Surrogate-model predictions

When the Be_Al-Fe_Al complex in wurtzite AlN is calculated with ML-predicted HSE06 (remark: shallow levels aren't counted), the thermodynamic charge transition level (-1/-2) from the valence band is 3.94 eV.

When substitutional N on the O site and substitutional B on the Hf site side by side in monoclinic HfO2 is calculated with ML-predicted HSE06 (remark: shallow levels aren't counted), the transition level below conduction band (+2/-2) is 3.2 eV.

We ran ML-predicted r2SCAN on vacancy-assisted Mg on Zr sites (with V_Zr) in the -6 charge state in ZrO2 in P42/nmc (tetragonal) and found that its energy barrier for diffusion (excluding formation) is 2.62 eV.

When the C-on-Si substitution directly beside a single Zr atom replacing Si in beta-Si3N4 is calculated with ML-HSE06, the defect-pair binding energy for C_Si(-2) + Zr_Si(-1) → C_Si–Zr_Si(-3) is 1.38 eV.

We ran surrogate HSE06 on migration of interstitial phosphorus in SiO2 in P3221 (α-quartz, charge +5) and found that its migration barrier is 1.92 eV.

We ran ML-r2SCAN on Ti(i)^+4 in SiC (4H) and found that its migration barrier is 2.23 eV.

We ran estimated r2SCAN on the 0 state of the interstitial Co atom in litharge-type SnO and found that its energy barrier for diffusion (excluding formation) is 0.57 eV.

We ran ML-estimated HSE06 on substitutional O on the La sublattice beside a B atom occupying an Al site in rhombohedral perovskite LaAlO3 (remark: shallow levels aren't counted) and found that its +1/0 charge-state transition energy above the VBM is 2.37 eV.

When the Ta interstitial in charge state +2 in zircon, ZrSiO4 is calculated with ML-estimated HSE06, the diffusion barrier is 0.5 eV.

When a single Sc atom replacing Be directly beside Ga at a site normally held by Be in wurtzite BeO is calculated with ML-HSE06 (remark: shallow levels aren't counted), the transition level above valence band (+2/0) is 6.15 eV.

When Ta on interstitial sites in charge state +2 in AlAs in F-43m (zinc-blende) is calculated with estimated r2SCAN, the energy barrier for diffusion (excluding formation) is 1.98 eV.

We ran ML-predicted r2SCAN on Hf migration by the vacancy mechanism in TiN in Fm-3m (rock-salt, on N's site, paired with a vacancy of N) and found that its rate-limiting migration barrier is 3.76 eV.

When C at a Se site next to a W vacancy in bulk 2H-WSe2 is calculated with estimated HSE06 (remark: shallow levels aren't counted), the depth of the 0/-1 level below the CBM is 0.77 eV.

When Sr substituting for Ga paired with the H_i defect at nearest-neighbour distance in alpha-GaN is calculated with ML-estimated HSE06 (remark: shallow levels aren't counted), the transition level above valence band (+1/0) is 0.21 eV.

When As replacing a Ga atom next to a Cl_i interstitial in β-Ga2O3 in C2/m is calculated with estimated HSE06, the binding energy of the neutral pair is 0.69 eV.

We ran estimated HSE06 on Se_Si with a neighbouring V_Si carrying total charge -2 in Si in Fd-3m (diamond-cubic) and found that its migration energy is 1.82 eV.